Estimates, from a fitted model

# ML-estimated atomic volume Ω [Å³/atom]; ML-estimated room-temperature thermal conductivity [W/(cm K)]; ML-estimated bulk modulus K [GPa]; ML-estimated formation enthalpy [eV/atom]
BeCs2C4O8: 15.44 0.0170 29 -1.79
SrB2H2: 11.69 0.103 53 -0.45
Mo3Zn4Al: 14.69 0.190 160 -0.13
Na0.02P2Ag0.98ReH4C5O6: 13.07 0.0208 21 -0.81
CdH4C3N2F3: 10.81 0.0142 19 -0.75
Ti4RbH2N5O6: 12.51 0.0259 65 -1.80
MnKCF6: 14.29 0.0158 30 -2.59
BF4C6NiN2Cl3: 16.56 0.0189 11 -0.67
YV: 22.3 0.148 68 0.06
Pd2La: 19.66 0.223 110 -0.85
IH4C4N2Cl2: 14.99 0.0183 9 -0.02
P8N8O5 (P212121, No. 19): 12.99 0.183 55 -1.06
NH4Be2Fe0.95Cr0.05O3F2: 9.27 0.0240 49 -1.83
NaHoSe2O8: 13.10 0.0245 74 -1.77
V4MnH4C4N2O10: 11.73 0.0298 66 -1.44
BiGaBr6: 33.5 0.00471 13 -0.86
RbBSbO4F: 14.39 0.0211 55 -2.29
Sb0.92Bi0.08AsO4: 14.51 0.0211 42 -1.44
LaHf3F15: 14.25 0.0230 65 -4.09
RbC3OBr7H4: 21.7 0.0074 8 -0.50
IrTbCa3O6 (R-3c, No. 167): 12.97 0.0196 130 -2.89
SrMg2H16Cl6O8: 12.24 0.0142 26 -1.45
SrBaAsO4F: 15.58 0.0167 71 -2.92
Cd2Fe2SbO4F5: 12.75 0.0215 100 -2.04
V3Gd: 17.70 0.085 90 0.01
YbNdO3 (Pna21, No. 33): 14.23 0.0302 150 -3.75
HPN2: 9.59 0.149 68 -0.44
Bi3HoS6: 24.6 0.0068 49 -0.79
FeSrSe2: 25.3 0.0194 45 -1.30
Cu4O3F9: 11.70 0.0305 33 -1.23
ZnPbCl6: 26.9 0.0070 19 -1.04
BaSbTe2F: 30.3 0.0086 26 -1.64